All results below come from a machine-learned surrogate that estimates what the named method would give; none is a calculation or measurement. Some random noise has been added.

The surrogate r2SCAN data give the bulk-to-interface transfer energy (dopant energy at the best interface site minus that in the semiconductor) for As on a host lattice site at the interface of AgZn on Si(111) (remark: an idealized interface) as -0.67 eV.
When Ge substituting for Si at the interface that Si(001) forms with Rh2Ge (Co2Si type) (remark: an idealized interface) is treated with surrogate r2SCAN, the segregation energy per atom (most stable interface position minus a position inside the semiconductor) is 0.0 eV.
The surrogate r2SCAN value of the interface segregation energy (lowest-energy interface site minus semiconductor bulk site) for the Bi_Si substitutional defect at the interface of Sn on Si(111) (remark: an idealized interface) is about -1.6 eV.
For a system consisting of Hf at an interstitial site placed at the amorphous ScTaO4-on-Si(001) interface (remark: an idealized interface; a learned potential made the glass), the surrogate r2SCAN segregation energy (energy change on moving the dopant from inside the semiconductor to its most stable interface site) is about -3.1 eV.
The surrogate r2SCAN prediction for the dopant segregation energy (positive if the dopant prefers the semiconductor interior to every interface site) of a single S interstitial placed at the Mg-on-SiGe(110) interface (remark: an idealized interface) is -4.9 eV.
Question: For interstitial Hf at the plane of contact between Ni2Ga3 and Si(001) (remark: an idealized interface), what is the dopant segregation energy in surrogate r2SCAN? Answer: -2.9 eV.
For an interstitial Mo atom at the interface between CoSi (FeSi type) and Si(110) (remark: an idealized interface), surrogate r2SCAN gives the interface segregation energy as -2.4 eV.
Checked the surrogate r2SCAN bulk-to-interface transfer energy (dopant energy at the best interface site minus that in the semiconductor) for the ScPt3/Si(111) heterointerface hosting H at an interstitial site (remark: an idealized interface) and got about -1.1 eV.
The surrogate r2SCAN value of the dopant segregation energy (best interface site relative to the semiconductor interior, negative if the interface is preferred) for one Be atom in place of a host Si atom at the interface that Si(001) forms with Rh2Ge (remark: an idealized interface) is about -2.22 eV.
Property: segregation energy (minimum dopant energy over interface sites minus its energy within the semiconductor); system: the vanadium interstitial at the interface of amorphous Dy2O3 on SiGe(001) (remark: an idealized interface; a learned potential made the glass); surrogate r2SCAN value: -5.8 eV.
Turning to one Si atom in place of a host Ge atom at the interface of Ge(111) with an overlayer of Tl (remark: an idealized interface), the surrogate r2SCAN minimum segregation energy (interface minus semiconductor interior, at the most favourable site) amounts to 0.3 eV.
[surrogate r2SCAN] The segregation energy (dopant energy at the best interface site minus that inside the semiconductor) for Sn at a site normally held by Si where Ca (fcc) meets Si(001) (remark: an idealized interface) is -1.3 eV.
If you need the dopant segregation energy (positive if the dopant prefers the semiconductor interior to every interface site) for an extra Hf atom between lattice sites sitting between the amorphous AlO1.29N0.14 film and the Si(001) surface (remark: an idealized interface; a learned potential made the glass), surrogate r2SCAN gives about -0.3 eV.
Method: surrogate r2SCAN; property: energy of segregation (dopant at the optimal interface site minus dopant in the semiconductor); structure: an interface between Co and Si(001) containing Zn occupying one Si site (remark: an idealized interface); value: -2.6 eV.
Applied to Sn on the Si sublattice at the plane of contact between PdIn (CsCl type) and SiGe(001) (remark: an idealized interface), surrogate r2SCAN gives the dopant segregation energy as -0.7 eV.
With exchange and correlation described by surrogate r2SCAN, the best-site segregation energy (interface minus semiconductor interior) for the Na_i defect at the interface of VSi2 on Ge(001) (remark: an idealized interface) is -1.59 eV.
Q: What is the surrogate r2SCAN segregation energy (dopant energy at the best interface site minus that inside the semiconductor) for Ga on the Si sublattice located at the Si(110)/Mo3Ga (relaxed from COD 4003990) boundary (remark: an idealized interface)? A: -0.9 eV.
Note that the surrogate r2SCAN segregation energy per atom (most stable interface position minus a position inside the semiconductor) for an extra B atom between lattice sites at the SiGe(001) face beneath a layer of amorphous HfO1.22N0.52 (remark: an idealized interface; a learned potential made the glass) is -3.52 eV.
